Estimates for ideal, clean interfaces

Formula & Method & W$_{sep}$ [J/m^2] \\
\hline
P6/mmm HfB2(0001) on P63/mcm Zr5Al3C(0001) & ML-estimated r2SCAN+rVV10 & 5.4 \\
P63/mmc Tc(0001) on Pnma IrGe(001) & ML-estimated r2SCAN+rVV10 & 3.66 \\